tetragonal Sr-Ni-Pd-Ga compound Sr2NiPd3Ga4 (P-4m2) by ML-r2SCAN -> ωp,min 3.50 eV